Neural-network predictions for real and hypothetical materials (not simulated directly).

ML-r2SCAN+rVV10 run on two-layer MnS (remark: this method failed a lab check) finished: energy per unit area required to separate the layers = 0.381 J/m2
ML-r2SCAN+rVV10 run on two-layer CrRbP2Se6 (remark: this method failed a lab check) finished: energy per unit area required to separate the layers = 0.243 J/m2
ML-r2SCAN+rVV10 run on two-layer IrNiTe4 (remark: this method failed a lab check) finished: energy per unit area required to separate the layers = 0.747 J/m2
ML-r2SCAN+rVV10 run on two-layer RuOI2 (remark: this method failed a lab check) finished: energy per unit area required to separate the layers = 0.290 J/m2
ML-r2SCAN+rVV10 run on bilayer Ga2Se5 (remark: this method failed a lab check) finished: energy per unit area required to separate the layers = 0.282 J/m2
ML-r2SCAN+rVV10 run on two-layer EuI3 (remark: this method failed a lab check) finished: energy per unit area required to separate the layers = 0.242 J/m2
ML-r2SCAN+rVV10 run on two-layer Bi2Te2S (remark: this method failed a lab check) finished: energy per unit area required to separate the layers = 0.289 J/m2
ML-r2SCAN+rVV10 run on bilayer PdTe (remark: this method failed a lab check) finished: energy per unit area required to separate the layers = 0.761 J/m2
ML-r2SCAN+rVV10 run on bilayer WS2 (space group 160) (remark: this method failed a lab check) finished: energy per unit area required to separate the layers = 0.344 J/m2
ML-r2SCAN+rVV10 run on two-layer PdTeSe (remark: this method failed a lab check) finished: energy per unit area required to separate the layers = 0.597 J/m2
ML-r2SCAN+rVV10 run on two-layer CrSbS4 (remark: this method failed a lab check) finished: energy per unit area required to separate the layers = 0.272 J/m2
ML-r2SCAN+rVV10 run on bilayer CuTe2Cl (remark: this method failed a lab check) finished: energy per unit area required to separate the layers = 0.329 J/m2